Task: estimate the ML-DD-RSH-CAM result for antisite Bi on the Y sublattice (BiY) in Y6In3BiO16 (C222_1, #20) (remark: further charges may be stable).
Answer: (0/-1) defect level above the top of the valence band 3.97 eV

Q: What does ML-r²SCAN+rVV10 give for Cu3GePb3Se4O2 (P3m1, #156)?
A: The predicted band gap is 0.00 eV.

Task: estimate the ML-r²SCAN+rVV10 result for Sc3GaO6 (R-3, #148).
Answer: predicted band gap 5.02 eV

Task: estimate the ML-r²SCAN result for LiTm(SO4)2 (P-1, #2).
Answer: CBM effective mass 2.48 mₑ